Estimates, from a fitted model

For each compound: ML-estimated Poisson ratio; ML-estimated Debye characteristic temperature [K]; ML-estimated highest phonon frequency [cm^-1]; ML-estimated Young's modulus [GPa]; ML-estimated thermal conductivity [W/(m K)]
Li₀.₉Cu₀.₁I: 0.27 181 231 26.0 0.71
C₃As₄: 0.29 197 1199 26.5 11.5
Tm₀.₉₂Yb₀.₀₈PO₄: 0.30 505 1084 175 7.1
W₂N: 0.32 405 562 385 28.5
ZrNi₁.₈₈Sn₀.₇As₀.₃: 0.33 317 270 165 7.7
TmCrSb₃: 0.30 219 228 84 8.7
TbAu₂Ge₂: 0.37 212 242 84 20.2
Ti₃Sn₄: 0.27 313 277 137 4.15
Tl₀.₉₉Rb₀.₀₁Br: 0.34 123 41.3 23.3 0.50
KAsWO₆: 0.25 340 1042 93 2.41
Ba₀.₄₂Ni₄Sb₈.₄₁Sn₃.₅₉: 0.26 264 211 110 16.6
SbIO: 0.25 157 519 37.3 1.51
Sm2Hf2O7: 0.27 459 768 235 1.96
CaZr: 0.29 237 195 47.0 23.9
Na₃NdAs₂: 0.21 291 211 63 1.78
TiNbSrN: 0.28 324 606 135 11.2
Cu₂Ge₀.₉₈Ga₀.₀₂Se₃: 0.28 245 280 58 1.65
ZnKNi₂Sb₂: 0.29 227 249 62 26.3
MnGeN₁₀H₆: 0.31 356 3072 33.7 2.45
Ti₃Hf₂C₃O₂: 0.23 568 704 342 20.6
HV₇: 0.35 414 782 152 22.8
Na₃GaF₆: 0.26 412 577 63 2.99
Ba₃Sr₃Tb₄Mn₄Sn₁₀: 0.24 205 213 68 1.05
Nb3C2: 0.25 565 656 357 32.1
HfZr₄TiN₄: 0.26 468 558 290 18.4
Ni₂B₂N: 0.33 542 1151 226 32.0
Al(AuC)₂: 0.34 232 1203 108 14.6
Eu₁₂InNi₆: 0.27 169 174 41.3 1.92
MnAl2: 0.19 527 372 176 18.9
Hf₀.₄Fe₆Zr₀.₆Ga₆: 0.27 413 324 187 6.2
CuCa3N7H4: 0.29 425 3085 69 3.13
Cr₂S₄O₁₁: 0.24 361 1159 54 3.95